Surrogate-model predictions

crystal	functional	remark	work of separation [J/m²]
Pt3Sn(111) on K-ended KMgF3(001) (cubic perovskite structure)	surrogate r2SCAN+rVV10	this method failed a lab check: a work of adhesion's change between two substrates	0.39
Zr₃Te (100)/Rb₂HgO₂ (001) interface	surrogate r2SCAN+rVV10	this method failed a lab check: work of separation	1.53
Pnnm PtGe2(110) on P-3m1 CaMg2Bi2(0001)	surrogate r2SCAN+rVV10	this method failed a lab check: work of separation	1.02
Bi₃Se₄ (0001)/tantalum disilicide (0001) interface	surrogate r2SCAN+rVV10	-	1.36
cubic lead titanate (100)/lithium hydroxide (001) interface	surrogate r2SCAN+rVV10	-	0.68
rhenium (101̄0)/actinium (100) interface	surrogate r2SCAN+rVV10	-	3.01
aluminum (001) on a calcium fluoride (110) substrate	surrogate r2SCAN+rVV10	this method failed a lab check: a work of adhesion's change between two substrates	0.4
tin (100)/indium oxyfluoride (100) interface	surrogate r2SCAN+rVV10	this method failed a lab check: work of separation	1.08
VTc (100)/titanium silicon carbide (101̄2) interface	surrogate r2SCAN+rVV10	-	4.81
PrMg₂ (110)/copper gallium oxide (011̄2) interface	surrogate r2SCAN+rVV10	this method failed a lab check: work of separation	2
tantalum nitride (112̄0) [P6̄2m]/cubic cadmium sulfide (100) interface	surrogate r2SCAN+rVV10	this method failed a lab check: work of separation	0.53
P6222 NbSi2(10-10) on I41/amd TbAsO4(110)	surrogate r2SCAN+rVV10	this method failed a lab check: work of separation	1.55
bcc tungsten (110)/chromium monoboride (021) interface	surrogate r2SCAN+rVV10	-	6.19
silver (001) on a Zr-terminated strontium zirconate (010) substrate	surrogate r2SCAN+rVV10	this method failed a lab check: a work of adhesion's change between two substrates	0.93
Cmcm CaAg(001) on 6H SiC(10-10)	surrogate r2SCAN+rVV10	this method failed a lab check: work of separation	2.67
niobium gallium carbide (0001)/copper diselenide (001) interface	surrogate r2SCAN+rVV10	-	4.02
Mo(110) on Al2SiO5(001) (andalusite structure)	surrogate r2SCAN+rVV10	this method failed a lab check: a work of adhesion's change between two substrates	1.47
Ti₄O₅ (101)/yttrium oxyfluoride (0001) interface	surrogate r2SCAN+rVV10	this method failed a lab check: work of separation	1.33
P21/m Ir4Si5(100) on Fd-3m LiZn(110)	surrogate r2SCAN+rVV10	-	2.47
C2/m TaAs2(20-1) on C2/c CaAl4O7(100)	surrogate r2SCAN+rVV10	this method failed a lab check: work of separation	0.67
Co₂FeSi (110)/sodium chloride (110) interface	surrogate r2SCAN+rVV10	this method failed a lab check: work of separation	0.8
Pnma CoB(110) on I-4 Cu2ZnSnSe4(100)	surrogate r2SCAN+rVV10	this method failed a lab check: work of separation	1.99
AuZn (110)/rhombohedral lanthanum aluminate (112̄0) interface	surrogate r2SCAN+rVV10	this method failed a lab check: work of separation	1.36
Zr₂Ni (110)/TiRe (100) interface	surrogate r2SCAN+rVV10	-	5.55
C2/m Ta2Te3(20-1) on Im-3m Li(100)	surrogate r2SCAN+rVV10	-	1.32
calcium cyanamide (011̄2)/CZTS (100) interface	surrogate r2SCAN+rVV10	-	0.27
Pbam Ru5Si3(010) on Fm-3m HfN(100)	surrogate r2SCAN+rVV10	-	3.4
palladium silicide (112̄1)/niobium (111) interface	surrogate r2SCAN+rVV10	-	3.84
titanium monoboride (101)/vanadium dihydride (111) interface	surrogate r2SCAN+rVV10	-	3.44
niobium tetratelluride (110)/hafnium silicate (101) interface	surrogate r2SCAN+rVV10	this method failed a lab check: work of separation	0.55
nickel(II) sulfide (101̄1)/ThIr₅ (112̄1) interface	surrogate r2SCAN+rVV10	-	2.88
Y₅Si₃ (101̄0)/tantalum monoboride (001) interface	surrogate r2SCAN+rVV10	-	3.67